ML-r2SCAN meta-GGA predicts that amorphous SiO2/HfO2 with an oxide layer of 75% In and 25% Ti (remark: a learned potential made the glass; this method failed a lab check; the HfO2 is largely crystalline) has a V_th shift of -0.111 V.

ML-r2SCAN meta-GGA predicts that a-SiO₂/(Lu,Pa)O_x/a-HfO₂ (Lu:Pa = 50:50 in the interlayer) (remark: a learned potential made the glass; this method failed a lab check; the HfO2 is largely crystalline) has a V_th shift of -0.093 V.

ML-r2SCAN meta-GGA gives a-SiO₂/(Ba,Tc)O_x/a-HfO₂ (Ba:Tc = 75:25 in the interlayer) (remark: a learned potential made the glass; this method failed a lab check; the HfO2 is largely crystalline) a V_th shift of -1.055 V.

ML-r2SCAN meta-GGA gives amorphous SiO2/HfO2 with an oxide layer of 75% Sr and 25% Ge (remark: a learned potential made the glass; this method failed a lab check; the HfO2 is largely crystalline) a V_th shift of -0.923 V.

ML-r2SCAN meta-GGA predicts that a-SiO₂/(Tl,Te)O_x/a-HfO₂ (Tl:Te = 75:25 in the interlayer) (remark: a learned potential made the glass; this method failed a lab check; the HfO2 is largely crystalline) has a V_th shift of -1.114 V.

ML-r2SCAN meta-GGA gives a-SiO₂/(Ag,Lu)O_x/a-HfO₂ (interlayer with Ag:Lu = 50:50 and 10.9×10¹⁴ cations cm⁻²) (remark: a learned potential made the glass; this method failed a lab check; the HfO2 is largely crystalline) a V_th shift of -0.804 V.

ML-r2SCAN meta-GGA gives amorphous SiO2/HfO2 with an oxide layer of 75% Nb and 25% Te (remark: a learned potential made the glass; this method failed a lab check; the HfO2 is largely crystalline) a V_th shift of -0.476 V.

ML-r2SCAN meta-GGA gives a-SiO₂/(Y,Tc)O_x/a-HfO₂ (Y:Tc = 75:25 in the interlayer) (remark: a learned potential made the glass; this method failed a lab check; the HfO2 is largely crystalline) a V_th shift of -0.362 V.

ML-r2SCAN meta-GGA predicts that amorphous SiO2/HfO2 with an oxide layer of 50% Li and 50% Mo (remark: a learned potential made the glass; this method failed a lab check; the HfO2 is largely crystalline) has a V_th shift of -0.761 V.

ML-r2SCAN meta-GGA predicts that a-SiO₂/(Zr,Sr)O_x/a-HfO₂ (Zr:Sr = 75:25 in the interlayer) (remark: a learned potential made the glass; this method failed a lab check; the HfO2 is largely crystalline) has a V_th shift of -0.417 V.

ML-r2SCAN meta-GGA gives amorphous SiO2/HfO2 with an oxide layer of 75% Ta and 25% Sr (remark: a learned potential made the glass; this method failed a lab check; the HfO2 is largely crystalline) a V_th shift of -0.440 V.

ML-r2SCAN meta-GGA predicts that a-SiO₂/(Ra,Ga)O_x/a-HfO₂ (Ra:Ga = 75:25 in the interlayer) (remark: a learned potential made the glass; this method failed a lab check; the HfO2 is largely crystalline) has a V_th shift of -0.905 V.

ML-r2SCAN meta-GGA predicts that a-SiO₂/(Ga,Ho)O_x/a-HfO₂ (Ga:Ho = 50:50 in the interlayer) (remark: a learned potential made the glass; this method failed a lab check; the HfO2 is largely crystalline) has a V_th shift of -0.146 V.

ML-r2SCAN meta-GGA gives a-SiO₂/(Ag,Sr)O_x/a-HfO₂ (Ag:Sr = 75:25 in the interlayer) (remark: a learned potential made the glass; this method failed a lab check; the HfO2 is largely crystalline) a V_th shift of -1.058 V.

ML-r2SCAN meta-GGA gives amorphous SiO₂/HfO₂ with a dipole layer of Tm oxide (10.9×10¹⁴ cations/cm²) (remark: a learned potential made the glass; this method failed a lab check; the HfO2 is largely crystalline) a V_th shift of -0.244 V.

ML-r2SCAN meta-GGA predicts that amorphous SiO2/HfO2 with an oxide layer of 75% Pm and 25% V (remark: a learned potential made the glass; this method failed a lab check; the HfO2 is largely crystalline) has a V_th shift of -0.419 V.

ML-r2SCAN meta-GGA gives a-SiO₂/(Be,Y)O_x/a-HfO₂ (interlayer with Be:Y = 50:50 and 3.6×10¹⁴ cations cm⁻²) (remark: a learned potential made the glass; this method failed a lab check; the HfO2 is largely crystalline) a V_th shift of -0.192 V.

ML-r2SCAN meta-GGA gives a-SiO₂/(Ca,Zr)O_x/a-HfO₂ (Ca:Zr = 50:50 in the interlayer) (remark: a learned potential made the glass; this method failed a lab check; the HfO2 is largely crystalline) a V_th shift of -0.494 V.

ML-r2SCAN meta-GGA gives a-SiO₂/(V,Tb)O_x/a-HfO₂ (V:Tb = 50:50 in the interlayer) (remark: a learned potential made the glass; this method failed a lab check; the HfO2 is largely crystalline) a V_th shift of -0.234 V.

ML-r2SCAN meta-GGA predicts that amorphous SiO2/HfO2 with an oxide layer of 75% Sn and 25% Ba (remark: a learned potential made the glass; this method failed a lab check; the HfO2 is largely crystalline) has a V_th shift of -0.442 V.

ML-r2SCAN meta-GGA predicts that a-SiO₂/(Mg,Pa)O_x/a-HfO₂ (interlayer with Mg:Pa = 50:50 and 3.6×10¹⁴ cations cm⁻²) (remark: a learned potential made the glass; this method failed a lab check; the HfO2 is largely crystalline) has a V_th shift of -0.192 V.

ML-r2SCAN meta-GGA gives a-SiO₂/(Sm,Ga)O_x/a-HfO₂ (Sm:Ga = 75:25 in the interlayer) (remark: a learned potential made the glass; this method failed a lab check; the HfO2 is largely crystalline) a V_th shift of -0.390 V.

ML-r2SCAN meta-GGA gives amorphous SiO2/HfO2 with an oxide layer of 75% Y and 25% Ag (remark: a learned potential made the glass; this method failed a lab check; the HfO2 is largely crystalline) a V_th shift of -0.705 V.

ML-r2SCAN meta-GGA gives a-SiO₂/(C,La)O_x/a-HfO₂ (C:La = 50:50 in the interlayer) (remark: a learned potential made the glass; this method failed a lab check; the HfO2 is largely crystalline) a V_th shift of -0.609 V.

ML-r2SCAN meta-GGA predicts that a-SiO₂/(Ra,W)O_x/a-HfO₂ (Ra:W = 50:50 in the interlayer) (remark: a learned potential made the glass; this method failed a lab check; the HfO2 is largely crystalline) has a V_th shift of -0.810 V.

ML-r2SCAN meta-GGA predicts that a-SiO₂/(Nb,In)O_x/a-HfO₂ (Nb:In = 75:25 in the interlayer) (remark: a learned potential made the glass; this method failed a lab check; the HfO2 is largely crystalline) has a V_th shift of -0.177 V.

ML-r2SCAN meta-GGA gives a-SiO₂/(Ba,Sc)O_x/a-HfO₂ (interlayer with Ba:Sc = 50:50 and 3.6×10¹⁴ cations cm⁻²) (remark: a learned potential made the glass; this method failed a lab check; the HfO2 is largely crystalline) a V_th shift of -0.869 V.

ML-r2SCAN meta-GGA gives amorphous SiO2/HfO2 with an oxide layer of 50% In and 50% Ta (remark: a learned potential made the glass; this method failed a lab check; the HfO2 is largely crystalline) a V_th shift of -0.124 V.

ML-r2SCAN meta-GGA gives a-SiO₂/(Ga,Nb)O_x/a-HfO₂ (Ga:Nb = 75:25 in the interlayer) (remark: a learned potential made the glass; this method failed a lab check; the HfO2 is largely crystalline) a V_th shift of 0.090 V.

ML-r2SCAN meta-GGA predicts that a-SiO₂/(Tb,Sn)O_x/a-HfO₂ (Tb:Sn = 75:25 in the interlayer) (remark: a learned potential made the glass; this method failed a lab check; the HfO2 is largely crystalline) has a V_th shift of -0.333 V.

ML-r2SCAN meta-GGA gives amorphous SiO2/HfO2 with an oxide layer of 50% Bi and 50% Ho (remark: a learned potential made the glass; this method failed a lab check; the HfO2 is largely crystalline) a V_th shift of -0.556 V.

ML-r2SCAN meta-GGA gives a-SiO₂/(Li,Ti)O_x/a-HfO₂ (Li:Ti = 50:50 in the interlayer) (remark: a learned potential made the glass; this method failed a lab check; the HfO2 is largely crystalline) a V_th shift of -0.628 V.